Machine-learning estimates, not calculations

* Sr2Ge(100) [Pnma] on an AlF3(01-12) [R-3c] substrate: ML-r²SCAN+rVV10 work of separation per unit area 0.69 J/m²
* Al2O3(100) [C2/m] on a ZnSnP2(100) [I-42d] substrate: ML-r²SCAN+rVV10 work of separation per unit area 0.23 J/m²
* HfB12(110) [Fm-3m] on a TiW(110) [Fd-3m] [bcc (110)] substrate: ML-r²SCAN+rVV10 work of separation per unit area 5.93 J/m²
* Be(0001) on TiO2(001) (brookite structure): ML-r²SCAN+rVV10 (remark: this method failed a lab check: a work of adhesion's change between two substrates) interface separation energy 1.43 J/m²